Surrogate-model predictions

## Fm-3m LuS(100) on Pn-3m SiC2N4(110)
ML-predicted r2SCAN+rVV10 results
remark: this method failed a lab check: work of separation
work of separation (WoS): 0.7 J m⁻²

## R-3m Sb(0001) on Cc Cu2GeS3(010)
ML-predicted r2SCAN+rVV10 results
remark: this method failed a lab check: work of separation
work of separation (WoS): 0.4 J m⁻²